Estimates, from a fitted model

# ML-estimated bulk modulus [GPa]; ML-estimated formation enthalpy [eV/atom]; ML-estimated Young's modulus [GPa]; ML-estimated Debye characteristic temperature [K]; ML-estimated highest zone-center phonon frequency [cm^-1]
LaNbRe2Si2 = 150, -0.56, 212, 330, 404
Ir19P12Pd5 = 248, -0.50, 205, 280, 429
Mg0.4Ga1.6O3 = 155, -2.43, 168, 520, 786
Al2O8PbSe2 = 45.4, -1.96, 63, 310, 920
ordered SnTe0.25S0.75 (P63mc, hexagonal) = 35.4, -0.43, 41.5, 200, 234
As2Mn3S6 = 41.1, -0.63, 53, 270, 387
Sm4Ga2O9 = 129, -3.31, 152, 410, 713
Tl8SnCo2O8Cl2 = 36.2, -1.04, 39.2, 160, 647
Ta2Ti = 151, -0.02, 107, 210, 237
BeF14La6P2 = 82, -3.85, 94, 330, 654
Ca4LaP12 = 55, -0.88, 86, 380, 462
Si0.42Ge0.58 = 83, -0.03, 138, 450, 449
Ba0.6La0.4AlO2.833 = 114, -3.53, 160, 470, 834
Ba3RhC3O6 = 52, -2.11, 67, 280, 1608
GaGe3 = 63, -0.01, 91, 300, 259
CrGaNiPt = 177, -0.38, 128, 240, 224